Estimates for ideal, clean interfaces

Compound, Functional, Remark, Ideal work of separation [J/m^2]
Al(111)/Co2FeSi(110) junction, estimated r2SCAN+rVV10, -, 3.41
MgB2(10-11)/ZnO2H2(010) junction, estimated r2SCAN+rVV10, this method failed a lab check: work of separation, 1.64
FeAl6(111)/Ni3Si(100) junction, estimated r2SCAN+rVV10, -, 4.81
Pm-3m YbIn(100) on Fm-3m Xe(100), estimated r2SCAN+rVV10, this method failed a lab check: work of separation, 0.19
V3Sb(110)/Na2O(110) junction, estimated r2SCAN+rVV10, this method failed a lab check: work of separation, 2.47
P21/c MoO2(010) on P6/mmm ThNi2(0001), estimated r2SCAN+rVV10, -, 2.81
SiSe2(010)/AlAs(110) junction, estimated r2SCAN+rVV10, -, 0.19
PdSi(101)/CaMg2Sb2(0001) junction, estimated r2SCAN+rVV10, this method failed a lab check: work of separation, 1.49
R-3m PdCoO2(01-15) on P4/mmm K2PtCl4(001), estimated r2SCAN+rVV10, this method failed a lab check: work of separation, 0.8
Fm-3m Pt(110) on I-42d CuInS2(101), estimated r2SCAN+rVV10, this method failed a lab check: work of separation, 2.25
Zr2Ni(110)/PtIn2(110) junction, estimated r2SCAN+rVV10, -, 2.88
Pb(001) in contact with polar orthorhombic hafnia-type HfO2(210), estimated r2SCAN+rVV10, this method failed a lab check: a work of adhesion's change between two substrates, 0.63
ZnWO4(010)/CuGaSe2(101) junction, estimated r2SCAN+rVV10, -, 0.48
RbCl(100)/HoNiSb(110) junction, estimated r2SCAN+rVV10, -, 0.52
BaCO3(001)/4H SiC(0001)B junction, estimated r2SCAN+rVV10, -, 1.44
Mo(110)/PtSb(10-10) junction, estimated r2SCAN+rVV10, -, 2.8
NbAu2(10-11)/ZrRu(110) junction, estimated r2SCAN+rVV10, -, 3.93
NbB2(10-11)/YbSi2(11-20) junction, estimated r2SCAN+rVV10, -, 2.08
FeNi3(110)/Pt2Si3(0001) junction, estimated r2SCAN+rVV10, -, 4.37
I41/amd WB(112) on P3121 IrGe4(10-11), estimated r2SCAN+rVV10, -, 2.56
TiN(100)/YB4(100) junction, estimated r2SCAN+rVV10, -, 1.5
Ir(111) in contact with IrSi(011), estimated r2SCAN+rVV10, "this method has passed no lab check, and failed one on pairs that react", 3.77
FeB(110)/BaNb4O6(001) junction, estimated r2SCAN+rVV10, -, 1.48
NbIr(100)/NaYS2(0001) junction, estimated r2SCAN+rVV10, this method failed a lab check: work of separation, 0.96